Surrogate-model predictions

With ML-HSE06, we obtain for lithium substituting for hafnium paired with an extra, interstitial chromium atom in monoclinic HfO2 (remark: shallow levels aren't counted) a transition level below conduction band (-2/-3) of 0.92 eV.
With ML-predicted HSE06, we obtain for a Br atom occupying a C site next to Mg in place of one Si atom in 4H-SiC a binding energy (attraction positive) for Br_C(+1) + Mg_Si(-2) → Br_C–Mg_Si(-1) of 2.3 eV.
With ML-estimated HSE06, we obtain for a complex of Si substituting for W and Se occupying one S site at nearest-neighbour separation in 2H-WS2 an energy released by the reaction Se_S(0) + Si_W(-1) → Se_S–Si_W(-1) of -0.02 eV.
Calculations on Fe on Zr's site next to Nb on Zr's site in monoclinic ZrO2 (P21/c) with ML-predicted HSE06 yield a binding energy of the pair in charge state -1 of 0.56 eV.
With ML-r2SCAN, we obtain for F_Se–V_Se pair in charge state +1 in ZnSe (zinc-blende) a diffusion barrier of 2.18 eV.
With ML-HSE06, we obtain for C substituting O and migrating via a O vacancy [-2] in SnO (tetragonal) a hopping barrier for long-range diffusion of 2.09 eV.
With estimated HSE06, we obtain for substitutional Ge on the Al site with one Be atom in place of a host Al atom as its nearest neighbour in alpha-Al2O3 (R-3c) a pair binding energy at total charge +2 of -0.12 eV.
Calculations on a complex of Ca at a Ga site and Lu substituting for Ga in β-Ga2O3 with ML-HSE06 (remark: shallow levels aren't counted) yield a 0/-1 transition level relative to the CBM (downward) of 3.34 eV.
With ML-HSE06, we obtain for a nearest-neighbor pair of iodine substituting for tellurium and a beryllium atom occupying a cadmium site in zinc-blende CdTe a binding energy of the complex formed via Be_Cd(0) + I_Te(+1) → Be_Cd–I_Te(+1) of 0.01 eV.
Calculations on a nearest-neighbor pair of a vacant nitrogen site and a Fe_Al substitution in wurtzite AlN with estimated HSE06 (remark: shallow levels aren't counted) yield a thermodynamic -1/-2 level above the valence band of 5.07 eV.
With ML-HSE06, we obtain for As on N's site next to C on B's site in cubic BN a binding energy associated with As_N(0) + C_B(+1) → As_N–C_B(+1) of 0.75 eV.
Calculations on Mn on Ga's site next to Sr on Ga's site in wurtzite GaN with ML-estimated HSE06 (remark: shallow levels aren't counted) yield a (-1/-2) level measured from the valence band maximum of 2.43 eV.